A fitted model's guesses for possibly hypothetical materials.

[ML-r²SCAN+rVV10 and r²SCAN] SrSc2Ta2O9 [Cmc2_1]: m*_pol (electron) = 2.07 mₑ
[ML-r2SCAN] K2Na3AuO4 [C2/m]: m*_pol (electron) = 3.39 mₑ
[ML-r2SCAN] Ca2BN2F [Pnma]: m*_pol (electron) = 0.93 mₑ
[ML-r2SCAN] Cs3TaO3(O2) [Pnma]: m*_pol (electron) = 6.4 mₑ